Values estimated by a neural network for materials that may not exist (not calculations):

orthorhombic GeV$_{2}$O$_{4}$F$_{2}$ (No. 62), for T = 300 K / ML-r2SCAN+U / isotopically pure lattice thermal conductivity: 13 W/(m K)